Q: What does ML-r²SCANh give for calcium scandium selenide (CaSc2Se4) (Fddd)?
A: The εs is 17.1.

Task: estimate the ML-r²SCANh result for PtS2 (Pnma).
Answer: εs 13.4

Task: estimate the ML-r²SCAN result for La2SiO8S (Cmmm).
Answer: εs 12.5

Q: What does ML-r²SCAN give for RbSr3S2I2Br3 (C2/m)?
A: The εs is 6.26.

Task: estimate the ML-r²SCAN result for W3Dy2Ra3Ba3O18 (P-1).
Answer: εs 34.5

Q: What does ML-r²SCAN give for Sr6Ba2B4BrN8Cl3 (Pnma)?
A: The εs is 10.5.

Q: What does ML-PBE0 give for Lu2O(CO3)2 (P42/m)?
A: The εs is 9.9.

Q: What does ML-r²SCAN+U and HSE06 give for bismuth copper titanium oxide (Bi2CuTiO6) (P42/mmc)?
A: The εs is 61.5.

Q: What does ML-r²SCAN and HSE06 give for HfRhO3F14 (P-1)?
A: The εs is 5.41.

Task: estimate the ML-HSE result for PbSm6O20P4 (P-1).
Answer: εs 16.4

Task: estimate the ML-r²SCAN, with HSE06's ε∞ result for C8H16CuN4O2 (P-1).
Answer: εs 3.90

Task: estimate the ML-r²SCAN+U and HSE06 result for Sr8HfMg8ZrTi14O48 (I4mm).
Answer: εs 49.5

Q: What does ML-r²SCAN and r²SCAN+rVV10 give for As2P5 (Cc)?
A: The εs is 9.4.

Q: What does ML-r²SCAN give for strontium hafnium oxide (Sr2Hf7O16) (R-3)?
A: The εs is 17.7.

Q: What does ML-r²SCAN give for Sr3BaCs4As4O12 (P3)?
A: The εs is 9.5.

Q: What does ML-r²SCAN give for Cs2AsF7 (C2/c)?
A: The εs is 5.83.

Task: estimate the ML-r²SCAN and r²SCAN+rVV10 result for RuSnInTaMgS8 (P-1).
Answer: εs 22.8

Q: What does ML-r²SCAN give for MgZn2(AsO4)2 (P21/c)?
A: The εs is 7.5.

Task: estimate the ML-r²SCAN result for Li2ZrSe3 (C2/m).
Answer: εs 31.4

Q: What does ML-r²SCAN and r²SCAN+rVV10 give for Be2SiSe4 (I-4)?
A: The εs is 8.4.

Task: estimate the ML-r²SCANh result for Pr2Bi4O9 (C2).
Answer: εs 35.7

Q: What does ML-r²SCAN+U and HSE06 give for NiBe4MnSe4O10 (P-1)?
A: The εs is 7.3.

Task: estimate the ML-r²SCAN result for neodymium indium gallium oxide (Nd3InGa4O12) (R3c).
Answer: εs 22.3

Task: estimate the ML-r²SCAN result for SnMg5K2N2O6 (P212121).
Answer: εs 8.9

Task: estimate the ML-r²SCAN+U and HSE06 result for VB2O4 (C2/c).
Answer: εs 6.8

Task: estimate the ML-r²SCAN result for GaCaSiAs3 (Cc).
Answer: εs 16.7

Q: What does ML-r²SCAN+rVV10 and HSE06 give for CuC2Te2O6H6 (P63/m)?
A: The εs is 6.7.

Q: What does ML-r²SCAN give for calcium zirconium titanium oxide (Ca4Zr3TiO12) (Cm)?
A: The εs is 37.0.

Task: estimate the ML-r²SCAN+U and HSE06 result for manganese tin fluoride (MnSn2F6) (P21/c).
Answer: εs 7.3

Task: estimate the ML-r²SCAN+U and HSE06 result for BiAsO4 (I41md).
Answer: εs 47.2

Q: What does ML-r²SCAN give for Ge2SiSb3 (C2/m)?
A: The εs is 15.4.

Task: estimate the ML-r²SCANh result for palladium bismuth oxide (PdBi2O5) (Pnma).
Answer: εs 39.7